A machine-learned model estimated all of the following values to approximate the stated functional; they are not calculations or measurements. Some random noise has been added.

The ML-r2SCAN+rVV10 number for the relaxed film-substrate work of separation of a layer of copper(001) on a substrate of silica(101) (α-cristobalite type) with H at 0.38 monolayer coverage sandwiched between them (remark: this method failed a lab check: a work of adhesion's change between two substrates) is about 0.2 J/m^2.
For the interface between bismuth(0001) and matlockite-structured bismuth oxychloride (001) containing O at a dose of 1.2e15 cm^-2 (remark: this method failed a lab check: a work of adhesion's change between two substrates), the ML-r2SCAN+rVV10 interfacial work of separation (both surfaces relaxed, impurity retained by the one that binds it more strongly) is 0.1 J/m^2.
The predicted relaxed work of separation for bismuth(0001) deposited over an amount of C equivalent to 1 ML on monoclinic tungsten trioxide-structured tungsten trioxide (-101) (remark: this method failed a lab check: a work of adhesion's change between two substrates), using ML-r2SCAN+rVV10, is about 0.3 J/m^2.
Entry for the platinum(111)/rutile-structured tin dioxide (101) boundary decorated with N at a coverage of 0.41 ML (remark: this method failed a lab check: a work of adhesion's change between two substrates): ML-r2SCAN+rVV10 relaxed work of adhesion = 0.7 J/m^2.
The entry for a layer of tin(100) on a substrate of rhombohedral trifluoride-structured aluminum fluoride (01-12) with Ti impurities at 3.1e14 cm⁻² sandwiched between them (remark: this method failed a lab check: a work of adhesion's change between two substrates) records the ML-r2SCAN+rVV10 work of adhesion (energy per area to part the interface into relaxed surfaces, leaving the impurity where the energy is lower) as 0.65 J/m^2.
For ruthenium(0001)/spinel-structured magnesium gallate (001) with 0.38 ML of B between film and substrate (remark: this method failed a lab check: a work of adhesion's change between two substrates), we find the ML-r2SCAN+rVV10 relaxed separation energy per unit area to be 1.95 J/m^2.
Going by ML-r2SCAN+rVV10, the work of separation (relaxed separated slabs minus the joined interface, per unit area, with the impurity on its preferred side) for an overlayer of silver(111) on Ta-terminated aluminium diboride-structured tantalum diboride (0001) with 0.50 ML of F at the buried interface (remark: this method has passed no lab check, and failed one on pairs that react) should be 1.7 J/m^2.
The entry for ruthenium(0001) on V-terminated aluminium diboride-structured vanadium diboride (0001) with H at 1/4 monolayer coverage trapped beneath the film (remark: not checked against measurements) records the ML-r2SCAN separation energy per unit area (after relaxation, impurity kept on the side that minimizes the energy) as 4.64 J/m^2.
With ML-r2SCAN+rVV10, the relaxed work of adhesion for the CuPd(110)/zircon-structured yttrium orthovanadate (100) stack with 12.3 B atoms per square nanometre between the layers (remark: this method failed a lab check: a work of adhesion's change between two substrates) is 0.9 J/m^2.
The ML-r2SCAN prediction for the interfacial work of separation of the iridium(111)/zirconia(111) (baddeleyite type) interface after the addition of 2.0e14 atoms/cm² of C (remark: not checked against measurements) is 0.7 J/m^2.
In ML-r2SCAN+rVV10, the separation energy per unit area (after relaxation, impurity kept on the side that minimizes the energy) associated with tin(100) on tantalum nitride (001) (rock salt type) with Mn impurities at 1.2e15 cm⁻² where the two meet (remark: this method has passed no lab check, and failed one on pairs that react) is 4.4 J/m^2.
If you need the relaxed work of adhesion for silver(111) on B-terminated aluminium diboride-structured titanium diboride (0001) with C at a dose of 1.8e14 cm^-2 where the two meet (remark: this method has passed no lab check, and failed one on pairs that react), ML-r2SCAN+rVV10 gives 2.58 J/m^2.
Going by ML-r2SCAN+rVV10, the impurity-modified work of separation for the nickel(001)/β-NaFeO2-structured lithium gallate (010) interface with 5.6e14 atoms/cm² of F (remark: this method failed a lab check: a work of adhesion's change between two substrates) should be 1.7 J/m^2.
Note that the ML-r2SCAN+rVV10 separation energy per unit area (after relaxation, impurity kept on the side that minimizes the energy) for the titanium nitride (001)/silica(001) (α-cristobalite type) interface with Al at a dose of 1.3e15 cm^-2 (remark: this method failed a lab check: a work of adhesion's change between two substrates) is 2.1 J/m^2.
Checked the ML-r2SCAN+rVV10 work of adhesion (energy per area to part the interface into relaxed surfaces, leaving the impurity where the energy is lower) for platinum(001)/lithium niobate-structured lithium tantalate (10-10) with H at 9.9 atoms per nm² between film and substrate (remark: this method failed a lab check: a work of adhesion's change between two substrates) and got 0.6 J/m^2.
Density functional theory with ML-r2SCAN puts the film-substrate work of separation (including relaxation, with the impurity remaining on the surface where it is more stable) for a layer of tantalum(110) on a substrate of orthorhombic perovskite-structured yttrium orthoaluminate (100) with 5.3e14 Cl atoms per square centimetre sandwiched between them (remark: not checked against measurements) at 0.08 J/m^2.
In the ML-r2SCAN description of the iridium(001)/B-type pentoxide-structured tantalum pentoxide (110) boundary decorated with B at a coverage of 0.20 ML (remark: not checked against measurements), the relaxed work of separation (cost per unit area of detaching the film, with the impurity on the more favourable face) is 0.81 J/m^2.
Turning to chromium(110) bonded to X2 oxyorthosilicate-structured yttrium orthosilicate (001) with F at a coverage of 0.12 ML in between (remark: this method failed a lab check: a work of adhesion's change between two substrates), the ML-r2SCAN+rVV10 separation energy per unit area (after relaxation, impurity kept on the side that minimizes the energy) amounts to 1.4 J/m^2.
